ML-DFT (r2SCAN) gives K2Ti4O9 in C2/m a static dielectric constant κ of 20.4.